# Learned estimates of DFT results for known or invented materials (not calculations)

According to ML-r2SCAN+rVV10, amorphous Si63Ti37 oxide (remark: a learned potential made the glass) has a Young's modulus of 66 GPa.